{"compound": "NbV3Ag6Sb2O18", "space_group": "P-62m, No. 189", "method": "ML-r²SCAN", "bulk modulus B0 [GPa]": 97}
{"compound": "glassy Al15.2Hf14.5Zr7.4O55.3N7.5", "method": "ML-r2SCAN+rVV10", "remark": "a learned potential made the glass", "mass density [g/cm^3]": 6.55}
{"compound": "RbIn26As26I", "space_group": "R3m, No. 160", "method": "ML-HSEsol", "estimated Eg [eV]": 0.41}
{"compound": "orthorhombic BaTiO3 (100)/Ag2BaS2 (0001) heterojunction", "method": "ML-r2SCAN+rVV10 with HSE06 band edges", "VBO (BaTiO3 − Ag2BaS2) [eV]": -1.80}
{"compound": "monolayer ZrS2 on a NbC (100) electrode", "method": "ML-r2SCAN+rVV10 with HSE06 band edges", "remark": "this method failed a lab check", "Ec − EF at the interface [eV]": 0.31}
{"compound": "monolayer HfSe2 on an Ir (110) electrode", "method": "ML-r2SCAN+rVV10 with HSE06 band edges", "remark": "this method failed a lab check", "Ec − EF at the interface [eV]": 0.42}
{"compound": "U2Fe3Si", "space_group": "P6_3/mmc, No. 194", "system": "Fe_Si–Si_Fe double antisite, charge: 0", "method": "ML-r²SCAN", "formation energy of a pair of neighbouring anti-site defects [eV]": 1.11}
{"compound": "In0.3125Ga0.6875As0.375Sb0.625/InP0.4375Sb0.5625 on Al0.6875Ga0.3125Sb(001)", "method": "ML-HSE06 + SOC", "remark": "this method failed a lab check", "CBO (InP0.4375Sb0.5625 − In0.3125Ga0.6875As0.375Sb0.625) [eV]": 0.07}
{"compound": "glassy germanium-silicon-sulfur (21 at.% Ge, 50 at.% Si and 29 at.% S)", "method": "ML-r2SCAN with HSE06's shift", "remark": "a learned potential made the glass; this method failed a lab check", "estimated optical band gap Eg from the Tauc plot [eV]": 1.28}
{"compound": "ordered Mg0.5Zn0.5S", "space_group": "Pmc2_1, No. 26", "system": "F atom occupying a S lattice site, at the chemical potential limit most favorable to the defect", "method": "ML-r2SCAN with HSE06 band edges", "remark": "further charges may be stable", "formation energy ΔEf with the Fermi level at the center of the bandgap [eV]": 0.96}
{"compound": "TaMo3Co4", "space_group": "Pmm2, No. 25", "method": "ML-r²SCAN", "shear modulus G [GPa]": 94}
{"compound": "Cu7KS", "space_group": "P6_3/mmc, No. 194", "method": "ML-r2SCAN+rVV10", "bulk modulus B0 [GPa]": 59}
{"compound": "glassy Ti20.4La13Ba10O29.5N27.2", "method": "ML-r2SCAN+rVV10", "remark": "a learned potential made the glass", "formation energy per atom (E_form) [eV per atom]": -2.51}
{"compound": "GdAl8Cr4Co6Sn9", "space_group": "R3m, No. 160", "method": "ML-r²SCAN", "shear modulus G [GPa]": 69}
{"compound": "Zr", "space_group": "P6/mmm", "system": "dilute Zn solute", "method": "ML-r²SCAN", "solution energy E_sol (elemental solute reference) [eV]": -0.12}
{"compound": "Cu2CdSiSe4", "space_group": "P6_3/mcm, No. 193", "method": "ML-HSE", "estimated Eg [eV]": 1.39}
{"compound": "MoW2O6", "space_group": "P-31m, No. 162", "method": "ML-r²SCAN", "formation energy from the elements [eV per atom]": -2.02}
{"compound": "CaIrPdGe2(001) surface", "space_group": "I-4m2, No. 119", "method": "ML-r²SCAN", "work function Φ [eV]": 2.43}
{"compound": "AlGa3Ir4O12", "space_group": "R-3, No. 148", "method": "ML-r²SCAN", "remark": "without LO-TO splitting", "highest Γ-point phonon frequency [cm-1]": 718}
{"compound": "W", "space_group": "Im-3m", "system": "dilute Te solute", "method": "ML-r²SCAN", "solution energy E_sol (elemental solute reference) [eV]": 3.34}
{"compound": "HoCu4Al(111) surface", "space_group": "Cmmm, No. 65", "method": "ML-r²SCAN", "surface energy per unit area [J/m^2]": 1.68}
{"compound": "Ba14CdNiO16", "space_group": "Pmmm", "method": "ML-GW (G0W0@r2SCAN)", "estimated Eg [eV]": 2.22}
{"compound": "AgNi2IO6(01-15) surface", "space_group": "R3, No. 146", "system": "from the bulk band edges", "method": "ML-r2SCAN+U", "E_vac − E_VBM [eV]": 6.39}
{"compound": "interface between AlIn and a-ZrO2, with 7 interfacial O atoms per nm²", "method": "ML-r²SCAN", "remark": "a learned potential made the glass", "ideal work of separation with unrelaxed surfaces [J/m^2]": 3.67}